These calculated values have been blurred a little, so none is exact

compound  space group  system  functional  remark  result
m-HfO2  -  F–vacancy complex (F_O–V_Hf)  approximate HSE06 hybrid DFT  v_Hf(-4) may not be converged  E_bind (E_F = E_v + E_g/2, positive = bound) 2.03 eV
monoclinic ZrO2  P21/c  C on O's site next to Nb on Zr's site  approximate HSE06 hybrid DFT  -  E_bind (neutral defects, positive = bound) 1.83 eV